BaRaNb4V4O22 (R-3m)
functional: ML-HSE06
electronic permittivity: 4.11

TlCo(NO₂)₃ (R3)
functional: ML-HSE06
electronic permittivity: 3.15